## Ce1 Y3 (space group Pm-3m)
ML-r²SCAN results
absorptive part of the interband relative permittivity at 3 eV: 10.0

## Sb4 U1 Zr3 (space group P3m1)
ML-r²SCAN results
reflectance R(λ_dip): 40.3 %

## Rb3PbZn2F9 (space group P-3m1)
ML-r2SCAN + SOC results
r2SCAN band gap with spin-orbit coupling: 4.13 eV

## Ga5 Ru1 Yb1 (space group P4/mmm)
ML-r²SCAN results
smallest principal Drude plasma energy ħω_p: 3.93 eV

## La6Hf4SiTe14 (space group C2/m)
ML-r2SCAN+rVV10 results
R at λ = 550 nm: 33.7 %

## Lu1 O4 Ta1 (space group C2/c)
ML-r2SCAN and HSE06 results
optical reflectivity at photon energies below Eg: 0.117

## BaHgMnRuO6 (space group P21)
ML-r2SCAN+U results
square root of the mean-square Fermi velocity: 2.17 ×10⁵ m/s

## Ir1 Ni3 Y4 (space group Pmm2)
ML-r²SCAN results
small-sphere absorption in water over the 400–700 nm range: 16.1 μm²/μm³